Machine-learning estimates for known or invented materials:

[ML-r2SCAN meta-GGA] orthorhombic Sr₂PtAgAl₄ in Amm2: optical reflectivity R at 550 nm = 44.2 %
[ML-r2SCAN+U and HSE06] monoclinic RbVO(SeO₄) in P2₁/c: intensity of the strongest infrared line = 1250 km/mol